Compound; Space group; Functional; Result
KLuBeS3; Cmcm; ML-r2SCAN shifted to the HSE06 gap; Abbe number 20.0
NiIr2Sn4; R-3m; ML-DFT (r2SCAN); T_lum (film thickness 10 nm) 29.9 %